Estimated by a model fitted to DFT

1. HfZrO4 (Pc), 1NN complex of the Li interstitial with Li on the Zr sublattice, an ordered alloy: surrogate HSE06 (remark: shallow levels aren't counted) energy of the +2/+1 transition above the valence band top 0.45 eV
2. bixbyite Sc2O3, Ba_Sc-Sn_Sc complex: ML-predicted HSE06 (remark: shallow levels aren't counted) (0/-2) level measured from the valence band maximum 4.61 eV
3. low quartz (SiO2), nearest-neighbour pair of one Ca atom in place of a host Si atom and Zn at a site normally held by Si: ML-estimated HSE06 (remark: shallow levels aren't counted) -2/-3 level, VBM-referenced 4.42 eV
4. theta-Al2O3 (C2/m), C in place of one O atom paired with a vacancy on the O site: surrogate HSE06 (remark: shallow levels aren't counted) transition level above valence band (+1/0) 3.35 eV
5. polar orthorhombic HfO2, empty Hf lattice site with a vacancy left by a missing Hf atom as its nearest neighbour: ML-predicted HSE06 (remark: shallow levels aren't counted) transition level above valence band (-2/-4) 2.13 eV
6. hafnon, HfSiO4, boron at a silicon site paired with sodium in place of one hafnium atom: surrogate HSE06 (remark: shallow levels aren't counted) location of ε(0/-1) above the valence band edge 0.91 eV
7. monoclinic ZrO2 (P21/c), single Be interstitial paired with the Nb-on-Zr substitution at nearest-neighbour distance: estimated HSE06 (remark: shallow levels aren't counted) location of ε(+1/-1) above the valence band edge 4.6 eV
8. crystalline InGaZnO4, with Ga and Zn ordered in rows, nearest-neighbour configuration of Hf occupying one Zn site and substitutional Te on the O site: ML-HSE06 (remark: shallow levels aren't counted) +4/+2 level, VBM-referenced 0.62 eV